formula  space group  theory  Drude plasma frequency [eV]
BiRhBaSb  Cmcm  ML-DFT (r2SCAN)  3.4
V$_{5}$Ti$_{2}$C$_{5}$  P3m1  ML-DFT (r2SCAN)  2.6